Neural-network predictions:

crystal	symmetry	theory	elastic constant (C66) [GPa]
GdMoSe2	Cmmm	ML-DFT (r2SCAN)	45.1
BaSr4Y	P4/mmm	ML-DFT (r2SCAN)	8.7
Co₄InP₃	Pm, No. 6	ML-DFT (r2SCAN)	111.3
YMoGe	Pnma, No. 62	ML-DFT (r2SCAN)	97.8
CdGdF4	P-1	ML-r2SCAN+U	32.2
SrIrGa6	P4/mmm	ML-DFT (r2SCAN)	31.3
KRbAgP	Ccce	ML-r2SCAN+rVV10	8.3
HfZr₆Ga	P4/mmm, No. 123	ML-DFT (r2SCAN)	54.5